ML-HSE gives the (10-10) surface of Fe2(SeO3)3 in P63/m (from the bulk band edges) a valence band maximum below the vacuum level of 8.6 eV. ML-HSE predicts that the (100) surface of Cu(BrO3)2 in P21 (from the bulk band edges) has a valence band maximum below the vacuum level of 8.8 eV. ML-HSE gives the (111) surface of SnS2 in P21/c (from the bulk band edges) a valence band maximum below the vacuum level of 7.1 eV. ML-HSE predicts that the (10-1) surface plane of MgCe2N2Se2 in C2/m (from the bulk band edges) has a valence band maximum below the vacuum level of 5.6 eV. ML-r²SCAN predicts that the (102) surface plane of VCu3Se4 in I-4 (from the bulk band edges) has a valence band maximum below the vacuum level of 5.2 eV. ML-r2SCAN+rVV10 predicts that the (211) surface plane of BaO in Pm-3m (from the bulk band edges) has a valence band maximum below the vacuum level of 3.1 eV. ML-HSE gives the (001) surface plane of SnSCGdF in Pnma (from the bulk band edges) a valence band maximum below the vacuum level of 5.7 eV. ML-r²SCAN predicts that the (010) surface of LuBN2 in P-1 (from the bulk band edges) has a valence band maximum below the vacuum level of 5.1 eV. ML-HSE predicts that the (0001) surface plane of TmKTe2 in R-3m (from the bulk band edges) (remark: 4f levels left out) has a valence band maximum below the vacuum level of 2.0 eV. ML-r²SCAN gives the (010) surface plane of Na2B2S7 in C2/c (from the bulk band edges) a valence band maximum below the vacuum level of 5.3 eV. ML-HSE predicts that the (111) surface plane of La2Se3O12 in C2/c (from the bulk band edges) has a valence band maximum below the vacuum level of 8.8 eV. ML-r²SCAN gives the (10-10) surface plane of RhF3 in R-3c (from the bulk band edges) a valence band maximum below the vacuum level of 7.8 eV. ML-r²SCAN predicts that the (331) surface plane of CsF in Fm-3m (from the bulk band edges) has a valence band maximum below the vacuum level of 5.8 eV. ML-r2SCAN+U gives the (201) surface of Rb2SiGe2B2O10 in Pbam (from the bulk band edges) a valence band maximum below the vacuum level of 6.7 eV. ML-r²SCAN gives the (116) surface plane of MoLu2O6 in I41/acd (from the bulk band edges) a valence band maximum below the vacuum level of 6.8 eV. ML-HSE gives the (10-11) surface plane of WBiBaKO6 in R3 (from the bulk band edges) a valence band maximum below the vacuum level of 4.5 eV. ML-r²SCAN gives the (10-10) surface plane of Sr2O2 in P-62m (from the bulk band edges) a valence band maximum below the vacuum level of 3.6 eV. ML-r2SCAN+U gives the (11-1) surface plane of Ti2CoSrO6 in C2/c (from the bulk band edges) a valence band maximum below the vacuum level of 5.6 eV. ML-r²SCAN gives the (001) surface of Y4Hf3O12 in P-1 (from the bulk band edges) a valence band maximum below the vacuum level of 7.1 eV. ML-r²SCAN gives the (101) surface plane of Rh4Ti2HfSb4 in I-42m (from the bulk band edges) a valence band maximum below the vacuum level of 4.6 eV. ML-HSE gives the (010) surface plane of NaSbS2 in C2/c (from the bulk band edges) a valence band maximum below the vacuum level of 4.7 eV. ML-r²SCAN gives the (11-24) surface plane of Bi4Al3SbTe4Se24 in P-31c (from the bulk band edges) a valence band maximum below the vacuum level of 5.5 eV. ML-r2SCAN+U predicts that the (001) surface plane of MnCu7GdLa23O48 in Cm (from the bulk band edges) has a valence band maximum below the vacuum level of 4.9 eV. ML-HSE gives the (111) surface plane of NbSr7P2N9 in P21/m (from the bulk band edges) a valence band maximum below the vacuum level of 2.4 eV.